## R-3m NaHF2(01-12) on a P21/m V2O5(001) substrate
ML-r2SCAN+rVV10 with HSE06 band edges results
valence offset (film less substrate): 0.09 eV